crystal; theory; remark; interfacial work of separation [J m⁻²]
W2PdCl10 in bilayer form; ML-r2SCAN+rVV10; this method failed a lab check; 0.222
TiTaS4 in bilayer form; ML-r2SCAN+rVV10; this method failed a lab check; 0.339
Bi2Te2Se in bilayer form; ML-r2SCAN+rVV10; this method failed a lab check; 0.294
V2Te2O7F2 in bilayer form; ML-r2SCAN+rVV10; this method failed a lab check; 0.795
SnBi2S4 in bilayer form; ML-r2SCAN+rVV10; this method failed a lab check; 0.280
Zr2PGe2 in bilayer form; ML-r2SCAN+rVV10; this method failed a lab check; 0.417
AlTiTe4 in bilayer form; ML-r2SCAN+rVV10; this method failed a lab check; 0.332
bilayer BaCNTeBr(H2O); ML-r2SCAN+rVV10; this method failed a lab check; 0.441